A fitted model's guesses for possibly hypothetical materials:

formula & symmetry & case & method & remark & result \\
\hline
HfS$_{2}$ & No. 166 & Si-on-S substitution, growth conditions giving the lowest defect formation energy & ML-r2SCAN+rVV10 with HSE06 band edges & further charges may be stable & formation energy with the Fermi level at midgap 2.6 eV \\
MgSiO$_{3}$ & No. 148 & Cu-on-Mg substitution, growth conditions giving the lowest defect formation energy & ML-r2SCAN with HSE06 band edges & further charges may be stable & formation energy with the Fermi level at midgap 0.7 eV \\
MgGaON & No. 29 & S interstitial & an ML model of the study of a defect (r2SCAN, against HSE06's band edges) & further charges may be stable & defect formation enthalpy at mid-gap E$_{F}$ under the growth conditions most favourable to the defect 5.5 eV \\
Na$_{2}$Se$_{2}$ & No. 194 & H interstitial & an ML model of the study of a defect (r2SCAN+rVV10, against HSE06's band edges) & further charges may be stable & defect formation enthalpy at mid-gap E$_{F}$ under the growth conditions most favourable to the defect 1.1 eV \\
AgAlTeSe & No. 9 & H interstitial & an ML model of the study of a defect (r2SCAN+rVV10, against HSE06's band edges) & further charges may be stable & defect formation enthalpy at mid-gap E$_{F}$ under the growth conditions most favourable to the defect 1.7 eV \\
Y$_{3}$O$_{4}$Br & No. 63 & F-on-O substitution, growth conditions giving the lowest defect formation energy & ML-r2SCAN with HSE06 band edges & further charges may be stable & formation energy with the Fermi level at midgap -1.4 eV \\
Mg$_{9}$W$_{12}$(OH)$_{2}$S$_{24}$Br$_{16}$ & No. 143 & Se-on-S substitution & an ML model of the study of a defect (r2SCAN+rVV10, against HSE06's band edges) & further charges may be stable & defect formation enthalpy at mid-gap E$_{F}$ under the growth conditions most favourable to the defect 0.2 eV \\
Ba$_{2}$SiO$_{4}$ & No. 62 & K-on-Ba substitution, growth conditions giving the lowest defect formation energy & ML-r2SCAN with HSE06 band edges & further charges may be stable & formation energy with the Fermi level at midgap -1.2 eV \\
BaCeS$_{3}$ & No. 62 & Ce-on-Ba antisite, growth conditions giving the lowest defect formation energy & ML-r2SCAN+rVV10 with HSE06 band edges & further charges may be stable & formation energy with the Fermi level at midgap 0.0 eV \\
CdSiAs$_{2}$ & No. 122 & Li interstitial, growth conditions giving the lowest defect formation energy & ML-r2SCAN with HSE06 band edges & further charges may be stable & formation energy with the Fermi level at midgap 0.7 eV \\
Cd$_{2}$SeS & No. 115 & S interstitial, growth conditions giving the lowest defect formation energy & ML-r2SCAN+rVV10 with HSE06 band edges & further charges may be stable & formation energy with the Fermi level at midgap 1.5 eV \\
BiTeO4 & C2 & F on O's site, in the growth that favours it most & ML-r2SCAN with HSE06 band edges & further charges may be stable & formation energy with the Fermi level at midgap 0.3 eV \\
ZnBeSe$_{2}$ & No. 122 & I-on-Se substitution, growth conditions giving the lowest defect formation energy & ML-r2SCAN with HSE06 band edges & further charges may be stable & formation energy with the Fermi level at midgap 1.3 eV \\
Sc3GaTe6 & Cmc21 & Ga on Te's site, in the growth that favours it most & ML-r2SCAN+rVV10 with HSE06 band edges & further charges may be stable & formation energy with the Fermi level at midgap 2.2 eV \\
MgZnTeSe & No. 160 & F-on-Te substitution, growth conditions giving the lowest defect formation energy & ML-r2SCAN+rVV10 with HSE06 band edges & further charges may be stable & formation energy with the Fermi level at midgap 1.9 eV \\
BaSb2F12 & P-1 & Mn on Sb's site, in the growth that favours it most & ML-r2SCAN+rVV10 with HSE06 band edges & further charges may be stable & formation energy with the Fermi level at midgap 0.5 eV \\
Mg$_{3}$HgS$_{4}$ & No. 215 & Li-on-Mg substitution & an ML model of the study of a defect (r2SCAN, against HSE06's band edges) & further charges may be stable & defect formation enthalpy at mid-gap E$_{F}$ under the growth conditions most favourable to the defect 0.5 eV \\
C$_{8}$H$_{16}$CuN$_{8}$Pt & No. 2 & N vacancy, growth conditions giving the lowest defect formation energy & ML-r2SCAN+rVV10 with HSE06 band edges & further charges may be stable & formation energy with the Fermi level at midgap 2.1 eV \\
Zn$_{2}$SiO$_{4}$-II & - & Li interstitial & an ML model of the study of a defect (r2SCAN, against HSE06's band edges) & further charges may be stable & defect formation enthalpy at mid-gap E$_{F}$ under the growth conditions most favourable to the defect 0.0 eV \\
AgGaGeS$_{4}$ & No. 82 & Ba-on-Ag substitution, growth conditions giving the lowest defect formation energy & ML-r2SCAN with HSE06 band edges & further charges may be stable & formation energy with the Fermi level at midgap 1.7 eV \\
Ge$_{3}$Si & No. 115 & Sb-on-Ge substitution & an ML model of the study of a defect (r2SCAN, against HSE06's band edges) & further charges may be stable & defect formation enthalpy at mid-gap E$_{F}$ under the growth conditions most favourable to the defect 0.8 eV \\
K$_{4}$ZnAs$_{2}$ & No. 166 & Al-on-Zn substitution, growth conditions giving the lowest defect formation energy & ML-r2SCAN+rVV10 with HSE06 band edges & further charges may be stable & formation energy with the Fermi level at midgap 0.6 eV \\
Y$_{2}$In$_{4}$S$_{9}$ & No. 165 & S-on-In antisite, growth conditions giving the lowest defect formation energy & ML-r2SCAN with HSE06 band edges & further charges may be stable & formation energy with the Fermi level at midgap 2.0 eV \\
Hg3CdS4 & I-42m & Li on Cd's site, in the growth that favours it most & ML-r2SCAN+rVV10 with HSE06 band edges & further charges may be stable & formation energy with the Fermi level at midgap 0.4 eV \\